Estimates, from a fitted model

For each compound: ML-estimated polycrystalline bulk modulus [GPa]; ML-estimated Young modulus [GPa]; ML-estimated linear coefficient of thermal expansion [ppm/°C]; ML-estimated volume per atom [Å³]; ML-estimated Debye temperature [K]
In<sub>2</sub>Cr<sub>3</sub>O<sub>12</sub> = 29, 45.8, 13.0, 15.9, 301
MnCaAsF = 58, 81, 16.0, 18.3, 326
LiCoW2O8 = 120, 147, 11.5, 10.8, 395
NiH<sub>2</sub>SeO<sub>5</sub> = 54, 76, 16.9, 10.3, 403
Zn<sub>0.96</sub>Cu<sub>0.04</sub>CrFeO<sub>4</sub> = 170, 187, 7.4, 10.6, 543
Sn<sub>6</sub>Ho<sub>7</sub>HO<sub>22</sub> = 190, 220, 7.9, 12.4, 467
Bi<sub>2</sub>Te<sub>2.7</sub>O<sub>0.3</sub> (space group R-3m) = 39, 49.9, 15.9, 32, 158
Ga<sub>2</sub>Zr<sub>4</sub>Dy<sub>4</sub>O<sub>17</sub> = 170, 218, 8.2, 12.5, 492
B<sub>2</sub>Se<sub>3</sub> = 18, 29.6, 17.3, 22, 204
TaC<sub>0.833</sub>N<sub>0.147</sub> = 350, 490, 7.1, 11.0, 537
Mg<sub>5</sub>HfB<sub>2</sub>O<sub>10</sub> = 140, 202, 8.6, 10.0, 632
Sn<sub>2</sub>CS = 50, 64, 12.8, 20, 222
Li<sub>2</sub>CeSi<sub>2</sub> = 57, 106, 16.5, 18.8, 390
V<sub>3</sub>PO = 210, 251, 9.6, 11.6, 510
HPt (space group Fm-3m) = 220, 132, 11.8, 8.8, 256
TaPCr2O8 = 140, 221, 5.1, 11.1, 555
Bi<sub>3</sub>Te<sub>3</sub>I<sub>2</sub>Cl = 22, 28.0, 21.6, 35, 132
SrV2P2S9 = 34, 45.8, 13.8, 22, 276
LiSc<sub>0.995</sub>Fe<sub>0.005</sub>SiO<sub>4</sub> = 130, 181, 8.3, 10.6, 705
Zr<sub>2</sub>Ho<sub>2</sub>O<sub>7</sub> = 170, 234, 8.8, 13.1, 516
Mo<sub>3</sub>Sb<sub>1.38</sub>Te<sub>5.62</sub> = 44, 65, 10.4, 26, 185
Fe<sub>0.95</sub>Mn<sub>0.045</sub>Mg<sub>0.0047</sub>Li<sub>0.0003</sub>CO<sub>3</sub> = 120, 113, 11.4, 9.9, 509
Yb<sub>0.25</sub>Nd<sub>0.75</sub> = 26, 36.6, 15.4, 36, 146
Rb<sub>2</sub>HClO = 18, 21.0, 29.6, 24, 179
Cu<sub>2</sub>CeB<sub>2</sub> = 130, 172, 10.3, 13.3, 378
Ce<sub>2</sub>O<sub>5</sub> = 190, 202, 10.7, 13.2, 436
Ho2Ni3Pt4C4N12 = 120, 129, 8.8, 12.2, 335
Sc<sub>3</sub>CeB<sub>4</sub>Te<sub>12</sub> = 32, 41.3, 12.7, 28, 188
Ba0.25Mn0.75HBr = 27, 35.3, 20.7, 19.8, 204
Bi<sub>5</sub>Gd<sub>3</sub>O<sub>12</sub> = 75, 99, 10.9, 16.2, 282
K4NiSn9 = 27, 32.6, 24.6, 31, 177
TlLiBr<sub>2</sub> = 18, 20.6, 36.1, 28, 135